Estimated by a model fitted to DFT

ML-HSE06 run on cubic Y2O3, Be interstitial complexed with Ti substituting for Y finished: binding energy E_b for (Ti_Y–Be_i)• from Ti_Y× + Be_i• (energy released on pairing) = 1.27 eV
ML-predicted r²SCAN run on BN (F-43m), Re interstitial migration, zinc-blende, 3+ charge state finished: migration barrier = 2.53 eV
ML-estimated HSE06 run on hafnon (HfSiO4), Mn interstitial complexed with Ta substituting for Hf finished: binding energy E_b for neutral pair from neutral constituents (energy released on pairing) = 1.07 eV
surrogate HSE06 run on zircon-type ZrSiO4, Zn substituting for Zr complexed with B substituting for Si finished: binding energy E_b for Fermi level at the valence band maximum (energy released on pairing) = 0.67 eV
surrogate HSE06 run on Si-I, N interstitial complexed with a Co interstitial finished: binding energy E_b for (Co_i–N_i)• from Co_i• + N_i× (energy released on pairing) = 0.89 eV
estimated HSE06 run on monoclinic HfO2 (P21/c), N substituting for O complexed with Li substituting for Hf finished: binding energy E_b for (Li_Hf–N_O)′′′′ from Li_Hf′′′ + N_O′ (energy released on pairing) = -1.05 eV
ML-predicted HSE06 run on wurtzite GaN (P63mc), W substituting for Ga complexed with B substituting for Ga (remark: shallow levels aren't counted) finished: (+/0) defect level above the top of the valence band = 2.92 eV
surrogate HSE06 run on ZB InP, Zn substituting for In complexed with Cu substituting for In (remark: shallow levels aren't counted) finished: (0/-) defect level above the top of the valence band = 0.2 eV
ML-estimated HSE06 run on monoclinic Ga2O3, W substituting for Ga complexed with S substituting for O finished: binding energy E_b for (S_O–W_Ga)••••••• from S_O•••• + W_Ga••• (energy released on pairing) = -2.8 eV
estimated HSE06 run on cuprite (Cu2O), Hf substituting for Cu complexed with Ca substituting for Cu (remark: shallow levels aren't counted) finished: (2+/+) defect level above the top of the valence band = 1.14 eV
surrogate HSE06 run on 4H-SiC, N interstitial complexed with Ru substituting for Si (remark: shallow levels aren't counted) finished: (+/0) defect level above the top of the valence band = 1.57 eV
surrogate r²SCAN run on AlN (P63mc), diffusion of N-site Te via N vacancies, wurtzite, 4+ charge state finished: migration barrier = 3.43 eV
ML-HSE06 run on sapphire (Al2O3), H interstitial complexed with Li substituting for Al finished: binding energy E_b for neutral pair from neutral constituents (energy released on pairing) = 6.26 eV
ML-predicted HSE06 run on α-quartz SiO2 (P3221), Si self-interstitial complexed with an O vacancy (remark: shallow levels aren't counted) finished: (-/2-) defect level above the top of the valence band = 7.59 eV
ML-predicted HSE06 run on rhombohedral LaAlO3 (R-3c), In substituting for La complexed with Be substituting for La finished: binding energy E_b for (Be_La–In_La)••• from Be_La•• + In_La• (energy released on pairing) = 0.24 eV
ML-estimated r²SCAN run on WSe2 (P63/mmc), As interstitial migration, bulk 2H, 1- charge state finished: migration barrier = 1.1 eV
ML-predicted r²SCAN run on In2O3 (Ia-3), diffusion of In-site Ta via In vacancies, bixbyite, 2- charge state finished: migration barrier = 2.91 eV
ML-estimated HSE06 run on cubic GaAs, K interstitial complexed with Mo substituting for Ga (remark: shallow levels aren't counted) finished: (+/0) defect level above the top of the valence band = 0.82 eV
surrogate HSE06 run on HfZrO4 (Pc), Si substituting for Zr complexed with La substituting for Zr, alloy in an ordered configuration (remark: shallow levels aren't counted) finished: (-/3-) defect level above the top of the valence band = 5.3 eV
ML-predicted HSE06 run on zinc blende GaSb, Ni interstitial complexed with Zn substituting for Ga finished: binding energy E_b for (Zn_Ga–Ni_i)× from Zn_Ga′ + Ni_i× + h⁺ (energy released on pairing) = 0.25 eV
ML-estimated HSE06 run on LiTaO3 (R3c), Pt interstitial migration, rhombohedral, neutral charge state finished: migration barrier = 1.27 eV
ML-predicted HSE06 run on monoclinic ZrO2 (P21/c), Sr on Zr's site next to interstitial N finished: binding energy E_b for (Sr_Zr–N_i)′′′ from Sr_Zr′′ + N_i′ (energy released on pairing) = 0.04 eV
ML-estimated HSE06 run on hexagonal La2O3, Na interstitial complexed with Ti substituting for La finished: binding energy E_b for (Ti_La–Na_i)′ from Ti_La′ + Na_i× (energy released on pairing) = 0.48 eV
surrogate HSE06 run on β-Si3N4 (P63/m), S substituting for N complexed with O substituting for N (remark: shallow levels aren't counted) finished: (2+/0) defect level above the top of the valence band = 3.06 eV